# Output of a DFT surrogate for real and hypothetical materials

| Formula | Symmetry | Method | Result |
|---|---|---|---|
| Zr2Ti5NbCo3Ni2Sn | #129 | ML-r2SCAN | modulus of rigidity 66 GPa |
| LaGa2 on InAlP2(001) | - | ML-r2SCAN | interface energy per unit area -0.32 J/m² |